Surrogate-model predictions for possibly hypothetical materials.

| crystal | symmetry | case | theory | remark | result |
|---|---|---|---|---|---|
| Dy11Y5O24 | P1 | - | ML-r²SCAN | 4f levels left out | predicted band gap E_g 4.5 eV |
| monoclinic Ca₈Ga₃Co₃Si₄ (101̄) surface | No. 11 | - | ML-r²SCAN | - | specific surface energy 0.7 J m-2 |
| SiGe(100)/Sc₃Si₅ interface | - | - | ML-r²SCAN | - | interface energy E_int 0.8 J m-2 |
| Ti3Nb12VSe4N5 | C2/m | - | ML-r²SCAN | - | compression modulus 192 GPa |
| In₂O₃(0001) (corundum structure)–Sn(100) interface | - | - | ML-r2SCAN+rVV10 with HSE06 band edges | - | Schottky barrier Φ_n -0.5 eV |
| orthorhombic CsPt₂Br₃ (010) surface | No. 63 | from the bulk band edges | ML-HSE06 | - | VBM depth below vacuum 5.4 eV |
| 1L Bi₂Te₃/Ta(111) | - | - | ML-r2SCAN+rVV10 | - | energy per unit area to separate the interface into unrelaxed slabs 4.2 J m-2 |
| SiO₂(101) (P4₃2₁2)/Ba₂SnO₄(001) | - | - | ML-r2SCAN+rVV10 with HSE06 band edges | - | valence-band offset (film minus the substrate) -2.1 eV |